Estimated by a model fitted to DFT

Formula	Functional	Remark	Work of separation [J/m²]
AuSn4(001)/Ti2AlN(0001) interface	estimated r²SCAN+rVV10	-	3.2
P42/mnm SnO2(110) on R-3m SrCN2(01-12)	estimated r²SCAN+rVV10	-	1.09
BaNbO3(100)/ThNi2(10-11) interface	estimated r²SCAN+rVV10	-	2.05
Ti6Ge5(110)/LaPb3(100) interface	estimated r²SCAN+rVV10	-	1.82
Pmmn Cu3Ge(100) on I4/mmm La2O2Te(101)	estimated r²SCAN+rVV10	this method failed a lab check: work of separation	0.72
R-3m Sr2NBr(10-11) on R-3m RbYS2(10-11)	estimated r²SCAN+rVV10	-	0.75
Fm-3m Ag(110) on Pnma Nb2C(011)	estimated r²SCAN+rVV10	-	2.38
Ir(111) on SnO(001) (litharge structure)	estimated r²SCAN+rVV10	this method failed a lab check: a work of adhesion's change between two substrates	1.91
Ir4Si5(10-1)/Nb(110) interface	estimated r²SCAN+rVV10	-	4.24
Mo(110)/Pd3Te2(021) interface	estimated r²SCAN+rVV10	-	3.3
Sb(0001)/PtSi(011) interface	estimated r²SCAN+rVV10	-	0.82
Sb2TeSe2(0001)/4H SiC(0001)B interface	estimated r²SCAN+rVV10	-	0.67
TaSe3(001)/LiZnN(110) interface	estimated r²SCAN+rVV10	this method failed a lab check: work of separation	0.96
MgWO4(010)/monoclinic HfZrO4(102) [ferroelectric hafnia (210)] interface	estimated r²SCAN+rVV10	-	1.11
NiAl(110)/Pt2B(0001) interface	estimated r²SCAN+rVV10	-	3.99
WN(10-12)/AlAs(100) interface	estimated r²SCAN+rVV10	this method failed a lab check: work of separation	3.15